Surrogate-model predictions

Q: What does ML-estimated r2SCAN+rVV10 give for Co2Si(001) on top of SrO(100) (remark: this method failed a lab check: work of separation)?
A: The work of separation is 1.41 J/m².

Task: estimate the ML-estimated r2SCAN+rVV10 result for SrNb4O6(001) on top of RuSb2(101) (remark: this method failed a lab check: work of separation).
Answer: work of separation 1.31 J/m²

Q: What does ML-estimated r2SCAN+rVV10 give for Pt(111) on top of LaRh(010)?
A: The work of separation is 3.42 J/m².

Q: What does ML-estimated r2SCAN+rVV10 give for MgAl2C2(0001) on top of ZrCl2(0001)?
A: The work of separation is 0.33 J/m².

Q: What does ML-estimated r2SCAN+rVV10 give for P6/mmm YSi2(11-20) on Fd-3m MgCu2(110)?
A: The work of separation is 2.21 J/m².

Q: What does ML-estimated r2SCAN+rVV10 give for TiAl(001) on top of K2PtCl4(111) (remark: this method failed a lab check: work of separation)?
A: The work of separation is 2.65 J/m².

Task: estimate the ML-estimated r2SCAN+rVV10 result for I4/mcm Hf2Si(211) on Pmmn Cu3Ge(001).
Answer: work of separation 3.26 J/m²

Task: estimate the ML-estimated r2SCAN+rVV10 result for Ti2AlC(0001) on top of ZrSiSe(001).
Answer: work of separation 2.82 J/m²

Task: estimate the ML-estimated r2SCAN+rVV10 result for P63/mmc V2AlC(0001) on F-43m GaP(111)B (remark: this method failed a lab check: work of separation).
Answer: work of separation 3.83 J/m²

Task: estimate the ML-estimated r2SCAN+rVV10 result for Ba3SnO(100) on top of Sr2ZnN2(001) (remark: this method failed a lab check: work of separation).
Answer: work of separation 1.26 J/m²

Task: estimate the ML-estimated r2SCAN+rVV10 result for BeO(10-10) on top of Mg4Nb2O9(0001).
Answer: work of separation 1.64 J/m²

Task: estimate the ML-estimated r2SCAN+rVV10 result for Ta4AlC3(0001) on top of Zr5Si3(10-10).
Answer: work of separation 4.42 J/m²

Task: estimate the ML-estimated r2SCAN+rVV10 result for BaNbO3(100) on top of Ti5Si4(001).
Answer: work of separation 2.79 J/m²

Task: estimate the ML-estimated r2SCAN+rVV10 result for Pt2Si3(0001) on top of Sr4P2O(001) (remark: this method failed a lab check: work of separation).
Answer: work of separation 1.72 J/m²

Q: What does ML-estimated r2SCAN+rVV10 give for Cr(110)/C40-structured NbSi2(11−21) (remark: this method has passed no lab check, and failed one on pairs that react)?
A: The work of separation is 4.02 J/m².

Task: estimate the ML-estimated r2SCAN+rVV10 result for Sc(0001) on K-ended KMgF3(001) (cubic perovskite structure) (remark: this method failed a lab check: a work of adhesion's change between two substrates).
Answer: work of separation 0.59 J/m²

Q: What does ML-estimated r2SCAN+rVV10 give for Sr(0001) on top of HfMo2(110)?
A: The work of separation is 1.97 J/m².

Task: estimate the ML-estimated r2SCAN+rVV10 result for Ni3Si(110) on top of β-W(100).
Answer: work of separation 5.7 J/m²

Task: estimate the ML-estimated r2SCAN+rVV10 result for Fm-3m Co2MnSn(100) on R-3m KLaO2(10-14) (remark: this method failed a lab check: work of separation).
Answer: work of separation 1.28 J/m²

Task: estimate the ML-estimated r2SCAN+rVV10 result for Ga(001) on top of GaP(110) (remark: this method failed a lab check: work of separation).
Answer: work of separation 0.96 J/m²

Q: What does ML-estimated r2SCAN+rVV10 give for I4/mmm SrGa4(101) on P-3m1 Ti2O(10-10)?
A: The work of separation is 3.36 J/m².

Task: estimate the ML-estimated r2SCAN+rVV10 result for I4/mmm HfH2(112) on Pmmm KAuO2(011) (remark: this method failed a lab check: work of separation).
Answer: work of separation 2.18 J/m²

Task: estimate the ML-estimated r2SCAN+rVV10 result for ZrRh3(110) on top of W5Si3(110).
Answer: work of separation 4.88 J/m²

Q: What does ML-estimated r2SCAN+rVV10 give for InF3(10-14) on top of Sr3BiN(110)?
A: The work of separation is 1.9 J/m².

Q: What does ML-estimated r2SCAN+rVV10 give for VB2(10-11) on top of Ni3Sn4(001)?
A: The work of separation is 2.23 J/m².

Task: estimate the ML-estimated r2SCAN+rVV10 result for FePd(001) on top of Ni2B(110).
Answer: work of separation 4.84 J/m²

Task: estimate the ML-estimated r2SCAN+rVV10 result for P4/mmm TaRu(101) on Pm-3n W(100).
Answer: work of separation 5.37 J/m²

Task: estimate the ML-estimated r2SCAN+rVV10 result for YRh2(100) on top of Na2Te(110) (remark: this method failed a lab check: work of separation).
Answer: work of separation 1.15 J/m²

Q: What does ML-estimated r2SCAN+rVV10 give for ScPO4(110) on top of PdF4(010)?
A: The work of separation is 0.57 J/m².

Task: estimate the ML-estimated r2SCAN+rVV10 result for Hf2S(10-12) on top of HfSiO4(101) (remark: this method failed a lab check: work of separation).
Answer: work of separation 2.07 J/m²

Q: What does ML-estimated r2SCAN+rVV10 give for LaGa2(0001) on top of 4H SiC(11-20) (remark: this method failed a lab check: work of separation)?
A: The work of separation is 2.77 J/m².

Q: What does ML-estimated r2SCAN+rVV10 give for Pt2Si(112) on top of C-type Pr2O3(110) (remark: this method failed a lab check: work of separation)?
A: The work of separation is 1.75 J/m².